Surrogate-model predictions

polar orthorhombic HfO2 (No. 29), Y_Hf-Na_Hf by surrogate hybrid DFT (HSE06) (remark: shallow levels aren't counted) → (0/−) charge transition level above the VBM 0.97 eV
4H-SiC, Cu_i-Ti_C by ML-estimated hybrid DFT (HSE06) (remark: shallow levels aren't counted) → (+/0) charge transition level above the VBM 2.55 eV
monoclinic HfZrO4 (No. 7), V_Zr-Na_Zr, an ordered alloy by estimated hybrid DFT (HSE06) (remark: shallow levels aren't counted) → (3−/4−) charge transition level above the VBM 2.14 eV
θ-Al2O3, V_O-W_Al by surrogate hybrid DFT (HSE06) (remark: shallow levels aren't counted) → (+/0) charge transition level above the VBM 4.3 eV
AlN, Zn_Al-Mn_Al by ML-estimated hybrid DFT (HSE06) (remark: shallow levels aren't counted) → (+/0) charge transition level above the VBM 1.1 eV